Approximate values from a learned model for materials that may not exist (not simulated directly)

ML-DFT-r2SCAN run on Mg3ZnSe3S (P21/c) finished: distance to the next conduction band = 0.67 eV
ML-r2SCAN+rVV10 with HSE06 band edges run on F-43m BeSe(110) on F-43m CdTe(100) finished: conduction offset (film less substrate) = 0.94 eV
ML-DFT-r2SCAN run on orthorhombic dinickel silicide finished: vibrational free energy (200 K) = 29.9 meV/atom
ML-DFT-r2SCAN run on ordered Mg0.75Hg0.25S (P-43m) finished: highest phonon frequency = 401 cm-1
ML-DFT-r2SCAN run on Al1 Mo2 N2 (Immm) finished: Poisson ratio = 0.272
ML-DFT-r2SCAN run on Zr2Fe3In (Fmmm) finished: states at the Fermi level = 0.624 per eV per atom
ML-DFT-r2SCAN run on Al1 F6 In1 Mg1 (P312) finished: largest longitudinal d = 6.5 pC/N
ML-DFT-r2SCAN run on Al1 Sc2 Tc1 (Fm-3m) finished: colour CIELAB (L*) = 75.0
ML-r2SCAN+rVV10 run on As2 Ba2 In2 P2 Sr1 (P-4) finished: transverse sound speed = 2.14 km/s
ML-r2SCAN+rVV10 run on Ce1 Rb1 S1 Se1 (P-6m2) finished: formation energy with spin-orbit coupling = -2.05 eV/atom
ML-DFT-r2SCAN run on B2 Co2 Sc1 (I4/mmm) finished: permittivity at 633 nm (ε2) = 20.3
ML-DFT-r2SCAN run on Ni2 Ta3 Th1 (P6/mmm) finished: interband ε2 (2 eV) = 25.8